Surrogate-model predictions

Formula  Symmetry  Case  Theory  Pairing energy (positive means attraction) for (Sb_Cd-Na_i)•• formed from Sb_Cd• + Na_i• [eV]
zinc-blende CdTe  F-43m  Sb on Cd's site next to interstitial Na  estimated HSE06  -0.24